Machine-learning estimates, not calculations

Task: estimate the ML-predicted r2SCAN result for interstitial cobalt diffusion in La2O3 (P-3m1) (hexagonal, charge +2).
Answer: long-range migration barrier 0.93 eV

Q: What does surrogate HSE06 give for boron at a silicon site next to tin replacing a silicon atom in 4H-SiC?
A: The binding energy (positive if they attract) (B_Si(-1) + Sn_Si(0) → B_Si–Sn_Si(-1)) is 0.14 eV.

Task: estimate the ML-estimated DFT-HSE06 result for P on Ge's site next to vanadium (V, which isn't a vacancy) on Si's site in zinc-blende SiGe (F-43m) (an ordered alloy).
Answer: binding energy E_b (P(Ge)^+1 + vanadium(Si)^0 → (P(Ge)–vanadium(Si))^+1, energy released on pairing) 0.35 eV

Task: estimate the ML-HSE06 result for Re at a Sn site paired with substitutional Sr on the Sn sublattice in rutile SnO2 (remark: shallow levels aren't counted).
Answer: transition level for +2/+1 relative to the VBM 0.24 eV

Q: What does ML-predicted HSE06 give for an extra, interstitial Na atom beside Si replacing an Al atom in α-Al2O3 (remark: shallow levels aren't counted)?
A: The ε(0/-2) − E_V is 7.3 eV.

Task: estimate the estimated HSE06 result for As in place of one Si atom paired with a B_Si substitution in orthorhombic Si2N2O (remark: shallow levels aren't counted).
Answer: location of ε(0/-2) above the valence band edge 4.5 eV

Task: estimate the estimated HSE06 result for substitutional S on the Te sublattice next to Si replacing a Cd atom in zinc-blende CdTe (F-43m) (remark: shallow levels aren't counted).
Answer: (+2/0) level measured from the valence band maximum 1.14 eV

Task: estimate the estimated HSE06 result for Y on the Hf site paired with a Hf vacancy in the -5 charge state in HfO2 (monoclinic).
Answer: diffusion barrier 2.79 eV

Task: estimate the ML-HSE06 result for a nearest-neighbor pair of interstitial Mn and P replacing a Ga atom in monoclinic Ga2O3 (remark: shallow levels aren't counted).
Answer: +5/+4 level below the conduction band minimum 3.24 eV

Q: What does ML-estimated HSE06 give for La replacing a Si atom paired with S replacing a N atom in β-Si3N4?
A: The reaction energy gain for La_Si(-1) + S_N(+1) → La_Si–S_N(0) is 1.09 eV.

Q: What does estimated HSE06 give for Hf on the Zr site paired with substitutional In on the Zr sublattice in HfZrO4 (Pc) (an ordered alloy) (remark: shallow levels aren't counted)?
A: The transition level above valence band (0/-1) is 0.66 eV.

Q: What does ML-HSE06 give for substitutional Al on the Ga sublattice next to C in place of one As atom in zinc-blende GaAs (F-43m)?
A: The binding energy with the Fermi level at the valence band's top is 0.07 eV.

Task: estimate the ML-HSE06 result for the nearest-neighbour configuration of the Co interstitial and the N interstitial in Si-I.
Answer: fixed-charge binding energy (q = 0) 1.56 eV

Q: What does ML-r2SCAN give for Sn(i) in charge state +4 in cuprite Cu2O?
A: The diffusion barrier is 1.12 eV.

Task: estimate the ML-estimated r2SCAN result for As interstitial in charge state +5 in MgO (rock-salt).
Answer: migration barrier 3.2 eV

Task: estimate the ML-estimated r2SCAN result for the -1 state of interstitial Br atoms in SiO2 (P3221) (α-quartz).
Answer: hopping barrier for long-range diffusion 0.24 eV